These calculated values have been blurred a little, so none is exact

{"formula": "Ni", "sg": "Fm-3m", "case": "vacancy-mediated Mn diffusion, fcc, on Ni's site, paired with a vacancy of Ni", "xc": "approximate r2SCAN", "kinetic barrier to long-range diffusion (in all three dimensions) [eV]": 1.15}